Surrogate-model predictions

Calculations on a film of thulium(0001) on tantalum hemicarbide (0001) with ML-predicted r²SCAN+rVV10 yield a work of separation W$_{sep}$ of 3.63 J m-2.